Approximate values: calculated results with some random noise added.

For the pairing energy for Ga_Si′ + P_Ge• ⇌ (Ga_Si-P_Ge)× (> 0 is attractive) of Ga on Si's site next to P on Ge's site in zinc-blende SiGe (F-43m, an ordered alloy), approximate r2SCAN yields about 0.64 eV.
Approximate HSE06 | Cr migration by the interstitial mechanism in YF3 (Pnma, orthorhombic, charge 0, unpaired electrons: 4) | E_mig along [0 1 0] | about 0.16 eV
The approximate r2SCAN (VASP, on a learned potential's structure, coarse mesh) functional places the mean segregation energy ΔE_seg per point defect for a Σ5(210) grain boundary in Rh with B in hole 1 and P for its roomy atom at about -1.00 eV.
Entry for the hydrogen interstitial paired with carbon substituting for oxygen in ordered Hf0.5Zr0.5O2 (Pc, ordered alloy): approximate HSE06 (-/3-) level's depth below the conduction band minimum = about 0.61 eV.
Q: What is the approximate r2SCAN upper limit on E_mig for 3D diffusion for migration of the zinc interstitial in rhombohedral YOF (R-3m, charge state +2)? A: about 3.17 eV.
For reference, the approximate r2SCAN segregation energy from bulk Si0.5Ge0.5 for the Si0.5Ge0.5/Si(111) heterostructure with an interfacial Ge or Si atom replaced by P (2D concentration of 0.65×10¹⁴ atoms per cm²) (remark: the alloy is an ordered stand-in) is about 0.02 eV.
With the approximate r2SCAN functional, the (-/2-) level relative to the valence band maximum for a silicon-on-carbon antisite defect paired with magnesium substituting for silicon in 4H-SiC (P6_3mc) works out to about 1.98 eV.
The table lists the approximate r2SCAN (Ansatz, on VASP's structure) segregation energy with respect to a bulk site for the B-for-Si substitution at plane 4, site 2 (4-fold coordinated by Si) in a-Ti0.50Si0.50-on-Si contact sample 10 as about -0.04 eV.
If you need the migration barrier within the (0 0 1) plane for migration of the hydrogen interstitial in wurtzite BeO (P6_3mc, charge state +1), approximate r2SCAN gives 0.30 eV.
The value we adopt for the approximate r2SCAN (Ansatz, on VASP's structure, k points: 4, spin orbit: False) segregation energy with respect to a bulk site of Sn for Si in plane 4 (site 1, with 2 Ge and 2 Si as neighbours) at a contact of amorphous Ti0.50(Si,Ge)0.50 on Si0.5Ge0.5, sample 13 is about -0.3 eV.
Approximate HSE06 predicts the pairing energy for Fermi energy at mid-gap (> 0 is attractive) for Bi on Ge's site next to S on Ge's site in diamond-cubic Ge (Fd-3m) to be about 1.1 eV.
Based on approximate r2SCAN, the segregation energy from bulk Ge for Br as an interstitial at the interface of Si0.5Ge0.5 on Ge(001) (1.55×10¹⁴ per cm²) (remark: the alloy is an ordered stand-in) is estimated at about -0.10 eV.
Modelling strontium substituting for zirconium paired with nitrogen substituting for oxygen in baddeleyite (ZrO2) with approximate PBE0, one finds that the pairing energy for N_O•••• + Sr_Zr′ ⇌ (N_O-Sr_Zr)••• (> 0 is attractive) is about 2.11 eV.
With the approximate HSE06 functional, the migration barrier within the (0 0 1) plane for migration of the Be_Y–V_Y pair in rhombohedral YOF (R-3m, charge state -4) (remark: The guest and the vacancy have formal charges of one sign, so they may repel, and be kept together only by the definition; The lowest form's or the saddle's largest moves, in the smaller cell and then in HSE06, add up to over 0.8 Å, so HSE06's value is less sure) works out to 2.14 eV.
Property: segregation energy from bulk In0.5Ga0.5As; system: substitutional N on the As or P site at the In0.5Ga0.5As/InP(001) heterointerface (2D concentration of 0.72×10¹⁴ atoms per cm²); approximate r2SCAN value: about -0.14 eV.
The approximate r2SCAN+rVV10 with HSE06 band edges value of the band offset CBM(film) − CBM(substrate) for an orthorhombic Y3TaO7(010)/orthorhombic Bi2GeO5(100) heterostructure is 1.62 eV.
